formula, space group, case, theory, remark, ionization potential (IP) [eV]
Al1 As2 Be1 Cs1(001) surface, No. 119, -, ML-r²SCAN+rVV10, -, 1.22
Cs3 Cu2 Ni1 S1 Te2(130) surface, No. 63, -, ML-DFT-r2SCAN, -, 2.80
As8 Ba4 Ge1 Si1(112) surface, No. 82, -, ML-r²SCAN+rVV10, -, 3.76
Bi2 F1 La1 O4(001) surface, No. 123, -, ML-DFT-r2SCAN, -, 6.03
LiBiS2, I41/amd, (110) surface, ML-DFT-r2SCAN, -, 5.07
Nd3BiO6, C2/c, (010) surface, ML-DFT-r2SCAN, 4f levels left out, 4.61
Ca1 O8 Ti2 W1(201) surface, No. 12, -, ML-DFT-r2SCAN, -, 7.56
Cu1 In2 N5 Si2(230) surface, No. 57, -, ML-DFT-r2SCAN, -, 4.67
ordered Mg0.8Zn0.2O(40-1) surface, No. 15, -, ML-r²SCAN+rVV10, -, 5.17
As2 Cd1 In2 Se2 Zn1(110) surface, No. 17, -, ML-DFT-r2SCAN, -, 5.44
Ac1 Cl1 O4 W1(10-1) surface, No. 14, -, ML-DFT-r2SCAN, -, 7.82
Ag3 Cd1 K1 Se1 Te2(010) surface, No. 7, -, ML-r²SCAN+rVV10, -, 4.94
Li1 O2 Y1(0001) surface, No. 166, -, ML-DFT-r2SCAN, -, 4.73
As1 Ga3 In12 O28(311) surface, No. 12, -, ML-DFT-r2SCAN, -, 6.58
Ag2BeSnSe4, Pna21, (100) surface, ML-DFT-r2SCAN, -, 5.77
Lu2TeS2, R-3m, (10-14) surface, ML-r²SCAN+rVV10, -, 5.46